Calculated results with some random noise added

[approximate r2SCAN] AlN in P63mc, Mn migration by the interstitial mechanism, wurtzite, charge +1 (remark: The lowest form's or the saddle's largest moves, in the smaller cell and then in HSE06, add up to over 0.8 Å, so HSE06's value is less sure; At the highest saddle the closed shell isn't the lowest electronic state; If the spin changes on the way, to 4 unpaired electrons, the barrier in r2SCAN could be as low as 0.92 eV; If the spin changes on the way, to 4 unpaired electrons, the barrier in HSE06 could be as low as 0.72 eV; If the spin changes on the way, to 2 unpaired electrons, the barrier in r2SCAN in the smaller cell could be as low as 1.69 eV): migration barrier (within the (0 0 1) plane) = 3.23 eV
[approximate r2SCAN] HfO2, Na on interstitial sites carrying total charge +1, polar orthorhombic (remark: 2 of the search's elastic bands or relaxations gave no result, which could hide a lower path): long-range migration barrier (along [0 0 1]) = 1.44 eV
[approximate HSE06] TiO2 in I41/amd, interstitial tungsten diffusion, anatase, charge +4: hopping barrier for long-range diffusion (in all three dimensions) = 2.41 eV
[approximate r2SCAN] WS2, interstitial Be with charge +2, bulk 2H: activation energy for migration (within the (0 0 1) plane) = 0.4 eV
[approximate r2SCAN] ZrSiO4, Mo_i in the +2 charge state, zircon-type, unpaired electrons: 2: migration barrier (along [0 0 1]) = 1.13 eV
[approximate r2SCAN] Si2N2O in Cmc21, interstitial potassium diffusion, orthorhombic, charge +1: kinetic barrier to long-range diffusion (along [0 0 1]) = 1.31 eV
[approximate r2SCAN] Ru, Nb_Ru + V_Ru complex, hcp: energy barrier for diffusion (excluding formation) (in all three dimensions) = 2.62 eV
[approximate r2SCAN] In2O3 in Ia-3, O-site N with an adjacent O vacancy with charge +1, bixbyite: migration barrier (in all three dimensions) = 1.77 eV
[approximate r2SCAN] YOF in R-3m, Zn migration by the interstitial mechanism, rhombohedral, charge +2: migration barrier (within the (0 0 1) plane) = 2.97 eV
[approximate r2SCAN] hexagonal La2O3, Na_int [+1]: long-range migration barrier (within the (0 0 1) plane) = 1.4 eV
[approximate r2SCAN] wurtzite ZnO, As interstitial in charge state +3 (remark: In r2SCAN a form with the displaced host atom further from the guest, or the host further rearranged, lies up to 0.4 eV below the lowest compact form): migration barrier (within the (0 0 1) plane) = 0.95 eV
[approximate r2SCAN] bulk 2H-WSe2, +1 state of diffusing K interstitials (remark: r2SCAN's barrier changed by -0.31 eV from the smaller supercell to the larger, so it may not be converged in the cell's size): energy barrier for diffusion (excluding formation) (within the (0 0 1) plane) = 1.45 eV
[approximate r2SCAN] LaAlO3, Li_int^+1, rhombohedral: hopping barrier for long-range diffusion (in all three dimensions) = 0.61 eV
[approximate HSE06] BAs in F-43m, interstitial Br atom, q = +1, zinc-blende: migration barrier (in all three dimensions) = 1.32 eV
[approximate HSE06] SnO2, Au on interstitial sites [+1], rutile: long-range migration barrier (along [0 0 1]) = 0.22 eV
[approximate r2SCAN] ZnSe in F-43m, interstitially diffusing Li, q = +1, zinc-blende: rate-limiting migration barrier (in all three dimensions) = 0.78 eV
[approximate r2SCAN] Y2O3, Ca_Y with a neighbouring V_Y in the -4 charge state, bixbyite (remark: The guest and the vacancy have formal charges of one sign, so they may repel, and be kept together only by the definition): migration enthalpy (in all three dimensions) = 2.82 eV
[approximate HSE06] C, 0 state of Ge(i), diamond-cubic, unpaired electrons: 2 (remark: If the spin changes on the way, to 0 unpaired electrons, the barrier in r2SCAN could be as low as 7.22 eV, or lower if opposite spins part; If the spin changes on the way, to 0 unpaired electrons, the barrier in HSE06 could be as low as 7.20 eV, or lower if opposite spins part): energy barrier for diffusion (excluding formation) (in all three dimensions) = 8.03 eV
[approximate HSE06] GeO2, Br on interstitial sites in the +1 charge state, α-quartz: rate-limiting migration barrier (along [0 0 1]) = 0.49 eV
[approximate r2SCAN] cubic BN, interstitial As atoms carrying total charge +5 (remark: In r2SCAN a form with the displaced host atom further from the guest, or the host further rearranged, lies up to 1.0 eV below the lowest compact form): hopping barrier for long-range diffusion (in all three dimensions) = 7.54 eV
[approximate HSE06] CaF2, H_int(+1), fluorite-type: rate-limiting migration barrier (in all three dimensions) = 0.47 eV
[approximate r2SCAN] CdTe in F-43m, Br migration by the interstitial mechanism, zinc-blende, charge -1: migration enthalpy (in all three dimensions) = 0.7 eV
[approximate HSE06] θ-Al2O3, S_O with a neighbouring V_O in the +2 charge state: migration barrier (along [0 1 0]) = 2.19 eV